Surrogate-model predictions

Migration of interstitial aluminum in Si (Fd-3m) (diamond-cubic, charge +3) was studied in surrogate HSE06, where its migration barrier equals 1.13 eV.

Within surrogate HSE06, vacancy-mediated oxygen diffusion in Si3N4 (P63/m) (β-phase, on N's site, paired with a vacancy of N, charge 0) is found to have a diffusion barrier of 5.17 eV.

Within ML-predicted r2SCAN, Cd atom at an interstitial site with charge +2 in GaSb (F-43m) (zinc-blende) is found to have an activation energy for migration of 0.54 eV.

Within ML-predicted HSE06, I on Si moving with a neighbouring V_Si [+1] in SiC (P63mc) (4H) is found to have a migration energy of 5.88 eV.

Within ML-predicted DFT-r2SCAN, vanadium hopping between interstitial positions in cubic boron arsenide (BAs) (F-43m) (zinc-blende, q = 0) is found to have a migration barrier of 2.54 eV.

Within ML-r2SCAN, interstitial Na diffusion in Y2O3 (Ia-3) (bixbyite, charge +1) is found to have an activation energy for migration of 1.43 eV.

Interstitial W atoms in charge state +2 in Ga2O3 (β-phase) was studied in ML-estimated r2SCAN, where its migration enthalpy equals 1.26 eV.

The W interstitial with charge +2 in cuprite Cu2O was studied in surrogate r2SCAN, where its migration enthalpy equals 1.25 eV.

Within ML-estimated r2SCAN, interstitial Co diffusion in Sc2O3 (Ia-3) (bixbyite, charge +3) is found to have a migration enthalpy of 2.06 eV.

Within estimated r2SCAN, N on interstitial sites in the +1 charge state in GaP (zinc-blende) is found to have a migration barrier of 1.4 eV.

Interstitial Cr with charge 0 in HfO2 (monoclinic) was studied in ML-r2SCAN, where its rate-limiting migration barrier equals 2.58 eV.

Within ML-predicted r2SCAN, As on O moving with a neighbouring V_O in charge state -1 in hafnon, HfSiO4 is found to have a hopping barrier for long-range diffusion of 3.92 eV.

Diffusing As interstitials in charge state -1 in orthorhombic YF3 was studied in ML-estimated HSE06, where its activation energy for migration equals 0.67 eV.

As in interstitial configuration in the +1 charge state in garnet Y3Al5O12 was studied in estimated r2SCAN, where its rate-limiting migration barrier equals 0.84 eV.

Sn migration by the interstitial mechanism in ZnSe (F-43m) (zinc-blende, charge +2) was studied in ML-predicted HSE06, where its hopping barrier for long-range diffusion equals 1.02 eV.

Within estimated r2SCAN, Sb migration by the interstitial mechanism in LaAlO3 (R-3c) (rhombohedral, charge +5) is found to have a migration barrier of 3 eV.